Estimates for ideal, clean interfaces

| crystal | functional | remark | W_sep [J m-2] |
|---|---|---|---|
| cubic CoGa(111) on a rutile RuO2(100) substrate | surrogate r2SCAN+rVV10 | - | 2.75 |
| M′-fergusonite-structured YTaO4(010) with a Ru(0001) overlayer | surrogate r2SCAN+rVV10 | this method failed a lab check: a work of adhesion's change between two substrates | 1 |
| tetragonal TiAl3(112) on a TiSi2(010) [Fddd] substrate | surrogate r2SCAN+rVV10 | - | 2.84 |
| fcc Cu(100) on a tetragonal SnO(001) substrate | surrogate r2SCAN+rVV10 | this method failed a lab check: work of separation | 1.3 |
| orthorhombic RuB2(001) on a cubic NbO(100) substrate | surrogate r2SCAN+rVV10 | - | 4.43 |
| Immm Nb3B4(001) on P42/mnm SnO2(100) | surrogate r2SCAN+rVV10 | this method failed a lab check: work of separation | 3.7 |
| hexagonal Dy(0001) on a ZrSi2-type HfGe2(001) substrate | surrogate r2SCAN+rVV10 | - | 2.78 |
| R-3m RbHoS2(10-14) on Pnna BiNbO4(010) | surrogate r2SCAN+rVV10 | - | 0.48 |
| P42/ncm AuI(001) on I41/amd ScVO4(110) | surrogate r2SCAN+rVV10 | - | 0.25 |
| C15 YRh2(100) on an orthorhombic Ir2Si(001) substrate | surrogate r2SCAN+rVV10 | - | 3.62 |
| rhombohedral BiFeO3(11-20) on a perovskite CaSnO3(100) substrate | surrogate r2SCAN+rVV10 | - | 3.1 |
| rock-salt LiF(100) on a cubic CdF2(110) substrate | surrogate r2SCAN+rVV10 | - | 0.66 |
| C-ended antiperovskite-structured Ti3AlC(111) with a Pb(001) overlayer | surrogate r2SCAN+rVV10 | this method has passed no lab check, and failed one on pairs that react | 1.68 |
| rhombohedral Pt2Te3(0001) on a bcc Na(110) substrate | surrogate r2SCAN+rVV10 | - | 0.9 |
| tetragonal Cu2WS4(001) on an orthorhombic Y3TaO7(010) substrate | surrogate r2SCAN+rVV10 | - | 0.53 |
| orthorhombic YCuS2(100) on a cubic GeTe(100) substrate | surrogate r2SCAN+rVV10 | - | 0.34 |
| Sr-ended orthorhombic perovskite-structured SrZrO3(010) with a Hf(0001) overlayer | surrogate r2SCAN+rVV10 | this method failed a lab check: a work of adhesion's change between two substrates | 1.33 |
| cubic Si(111) on an orthorhombic Rb2Se3(110) substrate | surrogate r2SCAN+rVV10 | - | 0.81 |
| hexagonal Nb2GaC(0001) on a hexagonal CaIn2P2(0001) substrate | surrogate r2SCAN+rVV10 | this method failed a lab check: work of separation | 2.91 |
| Fddd TiSi2(111) on P63/mmc Ru(10-11) | surrogate r2SCAN+rVV10 | - | 4.77 |
| B2 TbMg(110) on a γ-AgI(110) substrate | surrogate r2SCAN+rVV10 | this method failed a lab check: work of separation | 1.42 |
| bcc W(110) on a cubic ZrMo2(111) substrate | surrogate r2SCAN+rVV10 | - | 6.05 |
| bcc V(100) on a tetragonal Hf2Si(101) substrate | surrogate r2SCAN+rVV10 | - | 3.74 |
| Fm-3m ScSe(100) on Pnma BaCl2(001) | surrogate r2SCAN+rVV10 | this method failed a lab check: work of separation | 0.42 |
| orthorhombic Nb5B6(010) on a tetragonal NbP(103) substrate | surrogate r2SCAN+rVV10 | - | 4.54 |
| CrB-type TaB(111) on a B2 TiRe(111) substrate | surrogate r2SCAN+rVV10 | - | 5.02 |
| P-3m1 TiTe2(0001) on Cmmm Ta5B6(010) | surrogate r2SCAN+rVV10 | - | 1.05 |
| tetragonal Zr5Te4(100) on a CsCl-type ThTe(110) substrate | surrogate r2SCAN+rVV10 | - | 0.88 |
| rock salt-structured CaO(110) with an In(101) overlayer | surrogate r2SCAN+rVV10 | this method failed a lab check: a work of adhesion's change between two substrates | 1.21 |
| tetragonal Pd4S(001) on an A15 Nb3Te(110) substrate | surrogate r2SCAN+rVV10 | - | 5.39 |
| Pm-3m LaMg(100) on P4/mbm Hf3Ge2(111) | surrogate r2SCAN+rVV10 | - | 2.36 |
| K(110) on AlF3(11−20) (rhombohedral trifluoride structure) | surrogate r2SCAN+rVV10 | this method failed a lab check: a work of adhesion's change between two substrates | 0.58 |